# Learned estimates of DFT results

| Compound | Space group | Method | Remark | Result |
|---|---|---|---|---|
| Sr7Cu8InO16 | I-4m2 | ML-HSE | - | estimated band gap 0.0 eV |
| potassium orthomolybdate(100) slab | Pnma | ML-r²SCAN | - | ionization energy 5.8 eV |
| Sc4Ti3O12 | P-1 | ML-r2SCAN, quasi-harmonic to first order | - | mean linear thermal expansion at 300 K by r2SCAN 8 10⁻⁶/K |
| NbB2 deposited on Cd2SeTe(110) | - | ML-r2SCAN with HSE06 band edges | this method failed a lab check | electron barrier -0.2 eV |